Machine-learning estimates for real and hypothetical materials.

platinum manganese (110) on BaCu₂S₂(001) by ML-r2SCAN+rVV10 with HSE06 band edges (remark: this method failed a lab check) => electron barrier 1.4 eV